Machine-learning estimates, not calculations

* hexagonal La2O3, nearest-neighbour pair of Cu on the La sublattice and Mg occupying one La site: surrogate HSE06 E_B (neutral) 0.7 eV
* β-Ga2O3 (C2/m), Sr at a site normally held by Ga directly beside As occupying one Ga site: ML-HSE06 pair binding energy (As_Ga(0) + Sr_Ga(-1) → As_Ga–Sr_Ga(-1)) 0.25 eV
* orthorhombic YF3, +1 state of interstitial Fe atoms: ML-estimated r2SCAN migration energy 1.07 eV
* zinc-blende GaAs (F-43m), complex of P in place of one Ga atom and a N interstitial: surrogate HSE06 binding energy associated with P_Ga(0) + N_i(-1) → P_Ga–N_i(-1) 0.93 eV